Machine-learning estimates, not calculations

Mg(0001) on CaMoO4(112) (scheelite structure) by surrogate r2SCAN+rVV10 (remark: this method failed a lab check: a work of adhesion's change between two substrates) -> work of interfacial separation per unit area 0.79 J/m^2
Co2MnGe(110) [Fm-3m] with an Au(110) [Fm-3m] overlayer by surrogate r2SCAN+rVV10 -> interface separation energy 2.89 J/m^2
Au(111) [Fm-3m] with a Zr2Ni(101) [I4/mcm] overlayer by surrogate r2SCAN+rVV10 -> interface separation energy 3.78 J/m^2
I4/mcm W5Si3(110) on Pbcn AlTaO4(010) by surrogate r2SCAN+rVV10 (remark: this method failed a lab check: work of separation) -> interface separation energy 1.9 J/m^2
AgScSe2(0001) [P-3m1] with a Sc5Si3(0001) [P63/mcm] overlayer by surrogate r2SCAN+rVV10 (remark: this method failed a lab check: work of separation) -> interface separation energy 2.55 J/m^2
In4Te3(010) [Pnnm] with a TaRu(110) [P4/mmm] overlayer by surrogate r2SCAN+rVV10 (remark: this method failed a lab check: work of separation) -> interface separation energy 1.94 J/m^2
AuSn(10-11) [P63/mmc] with a Ho(10-11) [P63/mmc] overlayer by surrogate r2SCAN+rVV10 -> interface separation energy 2.96 J/m^2
Fm-3m ScSe(100) on Pm-3m ScPt(110) by surrogate r2SCAN+rVV10 -> interface separation energy 1.22 J/m^2